Machine-learning estimates, not calculations

{"compound": "cubic GaAs(110) grown on γ-Mg₂GeO₄(110)", "method": "estimated r2SCAN+rVV10", "work of separation [J/m²]": 1.75}
{"compound": "R-3m Bi2Te3(0001) on Pnma GeSe(100)", "method": "estimated r2SCAN+rVV10", "work of separation [J/m²]": 0.31}
{"compound": "CsCl-type TiTc(100) grown on cubic CoSi(111)", "method": "estimated r2SCAN+rVV10", "work of separation [J/m²]": 4.78}
{"compound": "hexagonal Nb₃Se₄(112̄0) grown on B1 CdO(100)", "method": "estimated r2SCAN+rVV10", "remark": "this method failed a lab check: work of separation", "work of separation [J/m²]": 0.82}